Estimates, from a fitted model

For each compound: ML-estimated band-gap energy [eV]; ML-estimated average atomic volume [Å³]; ML-estimated formation enthalpy per atom [eV/atom]; ML-estimated elastic modulus [GPa]; ML-estimated bulk modulus [GPa]
ZnTe₀.₁₉Se₀.₈₁ | 2.33 23.6 -0.8 73 63
La₀.₀₅Y₂.₉₅Ge₅N₉O | 3.32 13.07 -1.0 205 150
cubic lanthanum scandium tantalum oxide (La₂ScTaO₇) (Fd3̄m, #227) | 4.27 13.72 -3.7 209 150
Nd₃.₆₈Mn₀.₃₂Se₃O₄ | 1.55 18.97 -2.9 94 90
RbHg0.9Be0.1SbSe3 | 1.66 30.8 -0.59 25.2 19
LiCuCl3 | 2.53 20.1 -1.3 24.2 19
BaHfGe₂O₇ | 5.17 14.89 -2.8 119 100
scandium aluminum selenide (ScAl₂Se₄) | 2.02 24.3 -1.4 54 40